Properties predicted by machine learning for materials that may not exist

Calculations on a (211)-oriented surface of Au$_{2}$Zr$_{3}$SiN in Fd$\bar{3}$m with ML-r²SCAN yield a surface formation energy of 1.78 J/m2.

Calculations on a (210)-oriented surface of WMnRa$_{2}$O$_{6}$ in Fm$\bar{3}$m (from the bulk band edges) with ML-r²SCAN yield an ionisation energy of 3.66 eV.